{"compound": "LiBr(100)/Na2O(110) heterointerface, lattice match 2", "method": "ML-r2SCAN+rVV10 with HSE06 band edges", "valence offset (film less substrate) [eV]": -1.04}
{"compound": "I4/mmm Ba2ZnN2(001) on Fmmm Cs2P3(001)", "method": "ML-r2SCAN+rVV10 with HSE06 band edges", "valence offset (film less substrate) [eV]": -0.07}
{"compound": "Amm2 BaTiO3(100) on P4/nmm LaCuOS(001)", "method": "ML-r2SCAN+rVV10 with HSE06 band edges", "valence offset (film less substrate) [eV]": -2.16}
{"compound": "MgAl2O4(111)/CaMg2N2(10-11) heterointerface", "method": "ML-r2SCAN+rVV10 with HSE06 band edges", "valence offset (film less substrate) [eV]": -3.08}
{"compound": "Li3Sb(110)/AgCd2GaS4(100) heterointerface", "method": "ML-r2SCAN+rVV10 with HSE06 band edges", "valence offset (film less substrate) [eV]": 1.98}
{"compound": "ZnSe(110)/La2Hf2O7(110) heterointerface", "method": "ML-r2SCAN+rVV10 with HSE06 band edges", "valence offset (film less substrate) [eV]": 1.99}
{"compound": "R3m GeTe(11-20) on Fm-3m SrS(100)", "method": "ML-r2SCAN+rVV10 with HSE06 band edges", "valence offset (film less substrate) [eV]": 1.56}
{"compound": "BP(110)/CdTe(110) heterointerface", "method": "ML-r2SCAN+rVV10 with HSE06 band edges", "valence offset (film less substrate) [eV]": 0.31}